Output of a DFT surrogate for real and hypothetical materials (not calculations):

Formula	Space group	System	Functional	Remark	Result
GaSb with an Al₀.₇Ba₀.₃O₀.₈₂N₀.₃₅ overlayer	-	-	ML-r2SCAN with hybrid band edges	a learned potential made the glass; this method failed a lab check	electron tunneling barrier 1.77 eV
SiAs2	Pnnm	-	ML-r²SCAN	-	ε_∞ (r2SCAN) 11.6
Ca₃H₅Br	I4/mcm, tetragonal	-	ML-r²SCAN	-	estimated band gap 2.95 eV
ZnSe(001) contacted by Zr₃Si₂	-	-	ML-r²SCAN	-	specific interface energy γ_i -0.02 J/m^2
CuSi₂Pt₃	Imm2, orthorhombic	Cu and Si on each other's sites, charge: 0	ML-r²SCAN	-	close anti-site pair energy 0.94 eV
R-3m KSmS2(10-11) on Pnma GeSe(001)	-	-	ML-r2SCAN+rVV10 with HSE06 band edges	4f levels left out	barrier height for holes going from KSmS₂ to GeSe -1.45 eV
ScSiNiAu	Cmcm	-	ML-r²SCAN	-	ρ(300 K) 26.3 μΩ cm
crystalline Ta3TiN4 on amorphous HfO2	-	-	ML-r²SCAN	a learned potential made the glass; this method failed a lab check	effective workfunction Φ_eff 4.69 eV
β-AlGaO₃–β-Al₁.₅In₀.₂₅Ga₀.₂₅O₃ heterointerface, pseudomorphic on β-Al₁.₂₅In₀.₂₅Ga₀.₅O₃(2̄01)	-	-	an ML model of a dielectric-dependent hybrid + SOC	this method failed a lab check	barrier height for holes going from β-AlGaO₃ to β-Al₁.₅In₀.₂₅Ga₀.₂₅O₃ -0.05 eV
amorphous zinc-antimony-selenium (22 at.% Zn, 9 at.% Sb and 69 at.% Se)	-	-	ML-r2SCAN with HSE06's shift	a learned potential made the glass; this method failed a lab check	estimated optical gap E_opt from Tauc extrapolation 1.36 eV
Ag2Al2SeS3	C2	O on S's site	ML-HSE	further charges may be stable	(0/-1) CTL above the VBM 2.81 eV
arsenene monolayer on a CoSi₂(110) electrode	-	-	ML-r2SCAN+rVV10 with HSE06 band edges	this method failed a lab check	n-type Schottky barrier 0.74 eV
Mo₅O₉	P222₁, orthorhombic	-	ML-r²SCAN	-	bulk modulus 199 GPa
NiMgLa₂O₆	R3̄, rhombohedral	-	ML-r2SCAN+U and HSE06	-	high-frequency dielectric constant ε_∞ 5.48
InCu₅O₄	I222, orthorhombic	-	ML-r²SCAN	-	ΔE_f -0.72 eV per atom
ordered CuGa₀.₅Al₀.₅Te₂	I4̄, tetragonal	Ru_{Cu}	ML-r2SCAN+rVV10 with HSE06 band edges	further charges may be stable	(+1/0) CTL above the VBM 0.37 eV
TlSrSeBr	R3m	-	ML-HSE	-	estimated band gap 3.14 eV
KH₃S₂O₆	P2₁2₁2₁, orthorhombic	-	ML-HSE	-	estimated band gap 7.28 eV
a-Si₂₄.₆Y₁₄.₅O₄₀.₈N₂₀.₁	-	-	an ML model of a learned potential	-	mass density ρ_m 3.72 g/cm^3
CPOF₅	P1, triclinic	-	ML-r2SCAN+rVV10	-	estimated band gap 7.09 eV
ordered Ta₀.₅Nb₀.₅Au	Cmm2, orthorhombic	-	ML-HSE	-	estimated band gap 0.00 eV
Sr4MnTe2	Cmcm	-	ML-r2SCAN+rVV10	-	plasma energy 1.09 eV
amorphous Se47Zn33Sr20 oxide	-	-	ML-r²SCAN	a learned potential made the glass	static dielectric constant ε_0 10.2
NbAs(001) [I4₁md]/PbTiO₃(210) [P4mm] interface	-	-	ML-r2SCAN+rVV10	this method failed a lab check	interface separation energy 2.72 J/m^2
a-In₁₅.₈W₇.₂Si₆.₅La₄.₈O₆₅.₆	-	-	ML-r²SCAN	a learned potential made the glass	static dielectric constant ε_0 14.0
CdZn₂S₃	P4̄m2, tetragonal	-	ML-G0W0 with spin-orbit coupling	-	estimated band gap 3.06 eV
In₂Y₂Te (101̄4) surface	R3̄m, rhombohedral	-	ML-RPBE	-	RPBE adsorption energy of O -1.41 eV
Ga₂AsSb(001) contacted by PdPb₂	-	-	ML-r²SCAN	-	specific interface energy γ_i 0.51 J/m^2
SnCu₅Y₁₂ (010) surface	Immm, orthorhombic	-	ML-r²SCAN	-	surface energy σ 1.13 J/m^2
Ba3Ra2Si5Ag4Au6S20	C2/m	-	ML-r2SCANh	-	low-frequency dielectric constant 10.9
InFe₂CuSe₄	I4̄2m, tetragonal	-	ML-r2SCANh	-	high-frequency dielectric constant ε_∞ 7.75
MoPtO₄	C2/c, monoclinic	-	ML-r²SCAN	-	hole effective mass m_h* 1.93 m0